Task: estimate the ML-HSE06 + spin-orbit coupling result for the interface of ZnSe with Mg0.125Zn0.875S (substrate: GaAs0.375P0.625(001)) (remark: this method failed a lab check).
Answer: conduction band lineup (Zn0.875Mg0.125S measured from ZnSe) 0.16 eV